Output of a DFT surrogate for real and hypothetical materials.

| Crystal | Functional | Ev(film) - Ev(substrate) [eV] |
|---|---|---|
| perovskite KTaO3(110)/cubic YNiBi(100) heterojunction | ML-r2SCAN+rVV10 with HSE06 band edges | -3.9 |
| trigonal SrZn2P2(0001)/hexagonal MoTe2(0001) heterojunction | ML-r2SCAN+rVV10 with HSE06 band edges | 0.5 |
| cubic Si(111)/tetragonal Ga2AsP(100) [zincblende (110)] heterojunction | ML-r2SCAN+rVV10 with HSE06 band edges | 0.2 |
| InSe(0001) [P63/mmc]/cubic SiGe(110) heterojunction, coincidence cell 2 | ML-r2SCAN+rVV10 with HSE06 band edges | -0.5 |
| P42/mnm MgF2(100) on P-3m1 BaMg2As2(0001) | ML-r2SCAN+rVV10 with HSE06 band edges | -6.6 |
| K2NiF4-type Ba2ZrS4(001)/cubic ZnS(111)A heterojunction | ML-r2SCAN+rVV10 with HSE06 band edges | -0.3 |
| P63/mmc Li3P(0001) on Fm-3m YP(100) | ML-r2SCAN+rVV10 with HSE06 band edges | -0.1 |
| cubic Na2S(111)/InSe(0001) [P-6m2] heterojunction | ML-r2SCAN+rVV10 with HSE06 band edges | 0.5 |
| trigonal Rb2PtC2(10-10)/monoclinic Ta2O5(110) heterojunction | ML-r2SCAN+rVV10 with HSE06 band edges | 3.2 |
| rhombohedral La4Ti3O12(10-14)/cubic CdTe(110) heterojunction | ML-r2SCAN+rVV10 with HSE06 band edges | -2.1 |
| cubic BAs(110)/cubic SnTe(111) heterojunction | ML-r2SCAN+rVV10 with HSE06 band edges | -0.7 |
| P-3m1 ZrS2(0001) on P3121 GeO2(10-10) | ML-r2SCAN+rVV10 with HSE06 band edges | 3.0 |
| R-3m Sb2Te3(0001) on Pnma LaGaO3(110) | ML-r2SCAN+rVV10 with HSE06 band edges | 2.5 |
| orthorhombic Bi2TeO6(110)/tetragonal Ga2AsP(100) [zincblende (110)] heterojunction | ML-r2SCAN+rVV10 with HSE06 band edges | -2.3 |
| tetragonal SrTiN2(001)/6H SiC(10-10) heterojunction | ML-r2SCAN+rVV10 with HSE06 band edges | 0.0 |
| hexagonal CuScO2(10-10)/spinel Ag2MoO4(110) heterojunction | ML-r2SCAN+rVV10 with HSE06 band edges | 0.8 |
| P63/mmc Na3Sb(10-10) on P42/mnm MgH2(101) | ML-r2SCAN+rVV10 with HSE06 band edges | 2.7 |
| orthorhombic AlInN2(010) [wurtzite (10-10)]/tetragonal BaCu2O2(001) heterojunction | ML-r2SCAN+rVV10 with HSE06 band edges | -0.3 |
| Fm-3m PbSe(110) on Pnma Sb2Se3(100) | ML-r2SCAN+rVV10 with HSE06 band edges | 0.9 |
| cubic CuI(110)/cubic AlSb(110) heterojunction | ML-r2SCAN+rVV10 with HSE06 band edges | -0.6 |
| I-42d CdSnP2(110) on Cmcm Al2TiO5(011) | ML-r2SCAN+rVV10 with HSE06 band edges | 2.8 |
| cubic MgTe2(100)/orthorhombic AlInN2(010) [wurtzite (10-10)] heterojunction, coincidence cell 2 | ML-r2SCAN+rVV10 with HSE06 band edges | 1.4 |
| yellow TlI(001)/trigonal MgO2H2(0001) heterojunction | ML-r2SCAN+rVV10 with HSE06 band edges | 0.7 |
| Cmcm BaCu4S3(010) on I-42d CuGaSe2(110) | ML-r2SCAN+rVV10 with HSE06 band edges | 0.4 |
| hexagonal Li3P(10-11)/hexagonal ZnO(10-10) heterojunction | ML-r2SCAN+rVV10 with HSE06 band edges | 2.0 |
| orthorhombic SnS(100)/cubic Cu3NbS4(110) heterojunction | ML-r2SCAN+rVV10 with HSE06 band edges | 0.4 |
| orthorhombic Mg2SiO4(101)/cubic Mg2Ge(111) heterojunction | ML-r2SCAN+rVV10 with HSE06 band edges | -4.6 |
| cubic CaF2(111)/orthorhombic SrZnO2(001) heterojunction, coincidence cell 3 | ML-r2SCAN+rVV10 with HSE06 band edges | -3.4 |
| cubic Cu3TaSe4(110)/orthorhombic Sr3Sn2O7(100) heterojunction, coincidence cell 2 | ML-r2SCAN+rVV10 with HSE06 band edges | 1.5 |
| orthorhombic Rb2ZnCl4(010)/trigonal GaAsO4(0001) heterojunction | ML-r2SCAN+rVV10 with HSE06 band edges | 1.0 |
| defect chalcopyrite ZnIn2Te4(100)/t-ZrO2(100) heterojunction | ML-r2SCAN+rVV10 with HSE06 band edges | 1.5 |
| cubic BaZrO3(110)/tetragonal BaSrTi2O6(110) [perovskite (100)] heterojunction | ML-r2SCAN+rVV10 with HSE06 band edges | -0.2 |